Rough figures, taken from calculations and perturbed at random

crystal; system; theory; result
4H-SiC; Ti_Si substitutional defect in the first coordination shell of Si at a site normally held by C; approximate HSE06; energy of the +1/0 transition above the valence band top 1.32 eV
hexagonal GaN; Ca on Ga's site next to F on N's site; approximate HSE06; CBM-referenced depth of ε(+1/-1) 0.19 eV